Rough figures, taken from calculations and perturbed at random

According to approximate HSE06, the F_O-Mg_Hf pair in monoclinic HfO2 has a E_B (neutral) of 4.1 eV.